To the reader: each result here is what a machine-learned model estimates the named functional would give, not a calculation or measurement. Some random noise has been added.

According to ML-r2SCAN+rVV10, the interfacial work of separation (both surfaces relaxed, impurity retained by the one that binds it more strongly) for the interface between Au(001) and GeO₂(100) (rutile type) containing fluorine at 5.3 atoms per nm² (remark: this method failed a lab check: a work of adhesion's change between two substrates) equals about 1.33 J m-2.
Question: For substitutional antimony on the Si site at the junction of WGe₂ and Si(110) (remark: an idealized interface), what is the dopant segregation energy in ML-r2SCAN meta-GGA? Answer: -1.0 eV.
Density functional theory with ML-r2SCAN meta-GGA puts the interfacial dopant segregation energy for the MoSi₂/Ge(100) interface with the Fe_i defect (remark: an idealized interface) at about -3.3 eV.
Entry for the Zn_i defect at the interface of Si(100) with an overlayer of amorphous Ga₀.₇La₀.₃O₁.₅ (remark: an idealized interface; a learned potential made the glass): ML-r2SCAN meta-GGA segregation energy = about -2.4 eV.
At the ML-HSE06 hybrid DFT level, the association energy (neutral pair from neutral constituents, energy released on pairing) for substitutional Co on the Cd site complexed with substitutional As on the Te site in cubic CdTe is 1.7 eV.
The short answer is that the ML-HSE06 hybrid DFT pair binding energy for neutral defects (energy cost of separating the pair) for the B–Pt complex (B_i–Pt_i) in cubic CaF2 is about 4.5 eV.
Q: What is the ML-HSE06 hybrid DFT E_bind (isolated defects minus complex) for neutral pair from neutral constituents for a substitutional Mo impurity at the Ti site next to an interstitial B atom (Mo_Ti–B_i) in rutile titanium dioxide? A: about 1.6 eV.
The ML-HSE06 hybrid DFT binding energy of the complex for neutral defects (> 0 is attractive) for the hydrogen-hafnium pair (H_i–Hf_In) in CuAu-I ordered In0.5Ga0.5As (No. 115, an ordered alloy) is 0.7 eV.
The ML-r2SCAN+rVV10 result for the relaxed work of adhesion of the Pd(001)/Al₂O₃(112̄0) (corundum type) stack with chlorine at 1/3 monolayer coverage between the layers (remark: this method failed a lab check: a work of adhesion's change between two substrates) is about 0.63 J m-2.
Applied to one aluminum atom in place of a host Si atom at the Si(111) face beneath a layer of WGe₂ (remark: an idealized interface), ML-r2SCAN meta-GGA gives the segregation energy (dopant energy at the best interface site minus that inside the semiconductor) as about -1.3 eV.
Method: ML-HSE06 hybrid DFT; property: complex binding energy (positive means attraction) for neutral pair from neutral constituents; structure: the S-Ti pair (S(O)–Ti(Ga)) in InGaZnO4 (P2/m, no. 10, an ordered alloy); value: about -0.3 eV.
The work of separation (relaxed separated slabs minus the joined interface, per unit area, with the impurity on its preferred side) obtained with ML-r2SCAN+rVV10 for rhombohedral trifluoride-structured AlF₃(101̄0) coated with Rh(001), with chlorine at a dose of 1.3e15 cm^-2 at the boundary (remark: this method failed a lab check: a work of adhesion's change between two substrates) is about 0.5 J m-2.
The ML-HSE06 hybrid DFT result for the binding energy (positive if they attract) (between neutral defects) of N on O's site next to interstitial N in rutile TiO2 (P42/mnm) is about 2.7 eV.
Applied to one zinc atom in an interstitial position trapped by a vacancy whose nearest neighbours include four S in Si (silicon), ML-HSE06 hybrid DFT gives the trap binding energy (last interstitial only, all species neutral, positive if trapped) as 1.1 eV.
Applied to the Ni(111)/rhombohedral trifluoride-structured AlF₃(112̄0) interface after the addition of 2.9 atoms of nitrogen per square nanometre (remark: this method failed a lab check: a work of adhesion's change between two substrates), ML-r2SCAN+rVV10 gives the relaxed film-substrate work of separation as 0.6 J m-2.
Using ML-HSE06 hybrid DFT, we find that the binding energy Eb (neutral pair from neutral constituents, positive if bound) for a complex of a strontium dopant on an yttrium site and an interstitial carbon atom in C-type Y2O3 is about 2.0 eV.
